Surrogate-model predictions

compound	case	functional	binding energy (positive if they attract) (Fe_Hf(-1) + In_Hf(-1) → Fe_Hf–In_Hf(-2)) [eV]
baddeleyite-type hafnium oxide	Fe atom occupying a Hf lattice site next to an In atom occupying a Hf lattice site	estimated HSE06 hybrid DFT	-0.15